Machine-learning estimates, not calculations

When carbon replacing aluminum adjacent to magnesium replacing aluminum (CAl–MgAl) in θ-aluminum oxide is calculated with estimated HSE06 hybrid DFT (remark: shallow levels aren't counted), the charge-state transition level (-1/-2) referenced to the VBM is 5.17 eV. We ran ML-estimated HSE06 hybrid DFT on B on Hf's site next to Lu on Hf's site in HfO2 (Pca21) (remark: shallow levels aren't counted) and found that its charge-state transition level (0/-2) referenced to the VBM is 1.42 eV.